We used a machine-learned model to estimate what the named method would give for every value below; these are not calculations or measurements. Some random noise has been added.

In estimated r2SCAN, the relaxed work of adhesion associated with the interface between Pt(111) and ZnO(11-20) (wurtzite type) containing H at an areal density of 10.3 nm^-2 (remark: not checked against measurements) is 1.3 J/m².
Checked the estimated r2SCAN+rVV10 relaxed interfacial work of separation for the Au(111)/Pd-terminated PdCoO2(0001) (delafossite type) stack with 4.2 O atoms per square nanometre between the layers (remark: this method has passed no lab check, and failed one on pairs that react) and got 1.9 J/m².
Estimated HSE06 | La on Ge's site next to interstitial Sc in zinc-blende SiGe (F-43m, an ordered alloy) | binding energy (positive if they attract) (between neutral defects) | about 2.6 eV
Question: For B on a host lattice site sitting between the Pb (fcc) film and the Si(110) surface (remark: an idealized interface), what is the segregation energy (final minus initial energy as the dopant leaves the semiconductor interior for the best interface site) in estimated r2SCAN? Answer: -0.5 eV.
For Ru at an interstitial site at the interface of Ge(111) with an overlayer of NbB (relaxed from COD 1511254) (remark: an idealized interface), the estimated r2SCAN interface segregation energy (referenced to the dopant inside the semiconductor, negative if the best interface site attracts it) is -2.3 eV.
In this work, the impurity-modified work of separation for TiN(001)/TiO2(100) (rutile structure) with H at a dose of 4.9e14 cm^-2 between film and substrate (remark: this method failed a lab check: a work of adhesion's change between two substrates) at the estimated r2SCAN+rVV10 level is 1.0 J/m².
Applied to the Cr(110)/SrF2(111) (fluorite type) boundary decorated with 6.1 F atoms per square nanometre (remark: this method failed a lab check: a work of adhesion's change between two substrates), estimated r2SCAN+rVV10 gives the relaxed film-substrate work of separation as 0.8 J/m².
The interface segregation energy (lowest-energy interface site minus semiconductor bulk site) that estimated r2SCAN assigns to interstitial Co at the plane of contact between PdGe and Ge(100) (remark: an idealized interface) is about -1.9 eV.
Our estimated r2SCAN estimate of the dopant segregation energy (best interface site relative to the semiconductor interior, negative if the interface is preferred) for an interface between Zr5Te4 and Si(110) containing one B atom in place of a host Si atom (remark: an idealized interface) is -1.05 eV.
Modelling a defect pair of a substitutional bromine atom and a substitutional tellurium atom in Si-I with estimated HSE06, one finds that the pairing energy for neutral defects (positive means attraction) is about 2.2 eV.
Based on estimated r2SCAN, the segregation energy (minimum dopant energy over interface sites minus its energy within the semiconductor) for a single Nb interstitial in the interfacial region of RhSi (FeSi type)/Ge(110) (remark: an idealized interface) is estimated at -3.84 eV.
Note on an interstitial chlorine atom paired with gold substituting for cerium in ceria (cerium dioxide): pairing energy (neutral pair from neutral constituents, > 0 is attractive) with estimated HSE06 is 1.21 eV.
Property: binding energy (positive if they attract) (between neutral defects); system: the Br–Br complex (Br_O–Br_O) in B4 zinc(II) oxide; estimated HSE06 value: -0.7 eV.
Estimated r2SCAN | a film of Pd(001) on NaTaO3(120) (orthorhombic perovskite type) with 3.4e14 H atoms per square centimetre at the interface (remark: not checked against measurements) | film-substrate work of separation (including relaxation, with the impurity remaining on the surface where it is more stable) | about 0.5 J/m²
Within the estimated HSE06 approximation, the neutral-interstitial binding energy for an extra Cr atom between lattice sites trapped by a single P3V defect in diamond-cubic Ge (Fd-3m) takes the value 3.5 eV.
The estimated r2SCAN value of the relaxed work of separation (impurity left on the energetically preferred surface) for Co(0001)/Pt-terminated PtCoO2(0001) (delafossite type) with Cl impurities at 1.0e15 cm⁻² between film and substrate (remark: not checked against measurements) is 1.4 J/m².
Method: estimated r2SCAN+rVV10; property: impurity-modified work of separation; structure: PdCoO2(01-12) (delafossite type) coated with Os(0001), with 13.1 atoms of N per square nanometre at the boundary (remark: this method has passed no lab check, and failed one on pairs that react); value: 0.3 J/m².
